- C-B glass (36 at.% B, balance C, density 2.254 g/cm³): ML-r2SCAN+rVV10 (remark: a learned potential made the glass) tensile modulus 270 GPa
- Ta$_5$Si$_3$(101) [I4/mcm]/CoB(210) [Pnma] junction: ML-r2SCAN+rVV10 (remark: this method failed a lab check) work of separation 4.55 J/m²
- Sc$_2$In$_3$ (#123): ML-r2SCAN Drude plasma frequency 3.98 eV
- Se-As-Ge-Ga glass (16 at.% As, 10 at.% Ge and 8 at.% Ga, balance Se): ML-HSE06 (remark: a learned potential made the glass) estimated electronic gap not counting tail states 2.21 eV